At the ML-DFT (r2SCAN) level, the (10-10) hexagonal Bi2 Zr7 surface (P-62m, #189) shows a work function of 3.73 eV.
According to ML-DFT (r2SCAN), the (1 3 0) orthorhombic Al1 Fe2 Hf2 surface (Cmmm, #65) has a work function of 4.11 eV.
According to ML-DFT (r2SCAN), the (110) surface of CoPd3V2 (P-4m2) has a work function of 4.54 eV.
According to ML-r2SCAN+D4, the (1 0 0) cubic Cu7 S4 surface (P-43m, #215) has a work function of 5.39 eV.
At the ML-DFT (r2SCAN) level, the (11-20) rhombohedral Al3 Sn1 U2 surface (R-3m, #166) shows a work function of 3.94 eV.
According to ML-DFT (r2SCAN), the (1 1 1) cubic Al1 P1 Sc2 surface (Fm-3m, #225) has a work function of 3.88 eV.
At the ML-DFT (r2SCAN) level, the (112) surface of Cu2Ga3Al (P-4m2) shows a work function of 4.53 eV.
According to ML-DFT (r2SCAN), the (1 1 2) orthorhombic B4 N1 Ti5 Zn1 surface (Pmmm, #47) has a work function of 3.98 eV.
At the ML-DFT (r2SCAN) level, the (1 1 0) tetragonal vanadium tetraphosphide surface (P4/mcc, #124) shows a work function of 4.87 eV.
According to ML-rev-vdW-DF2, the (1 0 0) tetragonal Bi1 Ti1 surface (P4/nmm, #129) has a work function of 4.12 eV.
At the ML-DFT (r2SCAN) level, the (0 1 0) orthorhombic Mo3 N1 Zn1 surface (Cmcm, #63) shows a work function of 4.53 eV.
At the ML-DFT (r2SCAN) level, the (10-13) hexagonal Al3 Sc2 W1 surface (P63/mmc, #194) shows a work function of 3.81 eV.
According to ML-r2SCAN+rVV10, the (0 0 1) orthorhombic Al1 Li1 Sr3 surface (Cmcm, #63) has a work function of 2.76 eV.
At the ML-DFT (LDA) level, the (0001) rhombohedral Al2 Ca5 surface (R3m, #160) shows a work function of 2.89 eV.
At the ML-DFT (r2SCAN) level, the (1 1 0) monoclinic Pd2 Ru1 Sn2 surface (C2/c, #15) shows a work function of 4.50 eV.
According to ML-DFT (r2SCAN), the (1 0 1) orthorhombic As1 La4 N2 surface (Cmcm, #63) has a work function of 2.51 eV.